crystal, theory, remark, n-type Schottky barrier height [eV]
TiIr₃ deposited on β-Ga₂O₃(001), ML-r2SCAN with HSE06 band edges, this method failed a lab check, 0.36